* glassy Se₈₂Te₁₂Ge₆: ML-r2SCAN+rVV10 (remark: a learned potential made the glass) ρ 4.43 g cm⁻³
* amorphous Si42Ti33Al25 oxide: ML-r2SCAN+rVV10 (remark: a learned potential made the glass) ρ 2.85 g cm⁻³
* amorphous Si71Lu20Co9 oxide: ML-r2SCAN+rVV10 (remark: a learned potential made the glass) ρ 3.76 g cm⁻³
* amorphous La56Si29Mg15 oxynitride with 22% N: ML-r2SCAN+rVV10 (remark: a learned potential made the glass) ρ 5.19 g cm⁻³
* glassy Ta₂O₅-HfO₂-Ga₂O₃ (23 mol% HfO₂ and 3.5 mol% Ga₂O₃, balance Ta₂O₅): ML-r2SCAN+rVV10 (remark: a learned potential made the glass) ρ 7.64 g cm⁻³
* melt-quenched amorphous Zr₄₃Y₃₄B₂₃: ML-DFT-r2SCAN (remark: a learned potential made the glass) ρ 5.26 g cm⁻³
* glassy Al₂O₃-Y₂O₃-HfO₂ (38.4 mol% Al₂O₃ and 21.6 mol% Y₂O₃, balance HfO₂): ML-r2SCAN+rVV10 (remark: a learned potential made the glass) ρ 5.60 g cm⁻³
* glassy Si₀.₇₉B₀.₁₆Ti₀.₀₅OxNy (N/(N+O) = 0.2): ML-r2SCAN+rVV10 (remark: a learned potential made the glass) ρ 2.40 g cm⁻³
* glassy Ge₅₃Se₂₈Ga₁₁Sb₈: ML-r2SCAN+rVV10 (remark: a learned potential made the glass) ρ 5.14 g cm⁻³
* glassy Fe₄₀P₃₆B₂₀Ta₄: ML-DFT-r2SCAN (remark: a learned potential made the glass) ρ 6.27 g cm⁻³
* glassy Ge₀.₈₆Hf₀.₁₄OxNy (N/(N+O) = 0.45): ML-r2SCAN+rVV10 (remark: a learned potential made the glass) ρ 5.34 g cm⁻³
* amorphous Al37Zr27Ta23In13 oxide: ML-r2SCAN+rVV10 (remark: a learned potential made the glass) ρ 5.73 g cm⁻³
* glassy SiO₂-TiO₂-Na₂O (39.8 mol% TiO₂ and 17 mol% Na₂O, balance SiO₂): ML-r2SCAN+rVV10 (remark: a learned potential made the glass) ρ 2.83 g cm⁻³
* glassy Zr₅₅Se₂₈Te₁₇: ML-r2SCAN+rVV10 (remark: a learned potential made the glass) ρ 6.26 g cm⁻³
* glassy SiO₂-Al₂O₃-La₂O₃ (28.5 mol% Al₂O₃ and 4 mol% La₂O₃, balance SiO₂): ML-r2SCAN+rVV10 (remark: a learned potential made the glass) ρ 2.84 g cm⁻³
* amorphous Mo57B36Al7: ML-DFT-r2SCAN (remark: a learned potential made the glass) ρ 8.20 g cm⁻³